Estimated by a model fitted to DFT

Crystal, Functional, Remark, Result
tetragonal Zr2Ni(211) on top of cubic Co(111), estimated r2SCAN+rVV10, -, work of interfacial separation 4.23 J/m²
C2/m TaTe2(20-1) on P4/mmm MnPd(110), estimated r2SCAN+rVV10, -, work of interfacial separation 1.39 J/m²
hexagonal ZnO(10-10) on top of tetragonal AgTaF6(001), estimated r2SCAN+rVV10, -, work of interfacial separation 0.81 J/m²
cubic ZrW2(111) on top of tetragonal CuPN2(100), estimated r2SCAN+rVV10, this method failed a lab check: work of separation, work of interfacial separation 5.34 J/m²
orthorhombic ThS2(001) on top of rhombohedral B(10-11), estimated r2SCAN+rVV10, -, work of interfacial separation 1.93 J/m²
Co(0001)/AlN(11−20) interface, estimated r2SCAN+rVV10, this method failed its lab check, work of separation (WoS) 2.25 J/m²
cubic BP(111)A on top of cubic C(111), estimated r2SCAN+rVV10, -, work of interfacial separation 5.2 J/m²
monoclinic Gd3BiO3(100) on top of cubic KZnF3(100), estimated r2SCAN+rVV10, -, work of interfacial separation 1.14 J/m²
cubic SrTe(100) on top of cubic GeTe(100), estimated r2SCAN+rVV10, -, work of interfacial separation 0.38 J/m²
cubic LaRu2(110) on top of hexagonal AlTi4N3(0001), estimated r2SCAN+rVV10, -, work of interfacial separation 4.49 J/m²
cubic GeTe(100) on top of cubic PbS(100), estimated r2SCAN+rVV10, -, work of interfacial separation 0.65 J/m²
tetragonal TiAl(110) on top of cubic NbC(100), estimated r2SCAN+rVV10, -, work of interfacial separation 2.6 J/m²
P6/mmm ScB2(10-11) on Fd-3m ScNi2(100), estimated r2SCAN+rVV10, -, work of interfacial separation 3.47 J/m²
Sr(001)/rutile-structured SiO2(110) interface, estimated r2SCAN+rVV10, this method failed a lab check: a work of adhesion's change between two substrates, work of separation (WoS) 1.33 J/m²
Nb(110) on LaGaO3(010) (orthorhombic perovskite structure), estimated r2SCAN+rVV10, this method failed a lab check: a work of adhesion's change between two substrates, work of separation (WoS) 3.42 J/m²
cubic PrPt2(100) on top of trigonal Ta2C(01-11), estimated r2SCAN+rVV10, -, work of interfacial separation 3.64 J/m²